Surrogate-model predictions

S on O's site next to Ta on Hf's site in HfO2 (Pca21) was studied in surrogate HSE06 (remark: shallow levels aren't counted), where its trap level Et − Ev (3+/5+) equals 1.28 eV.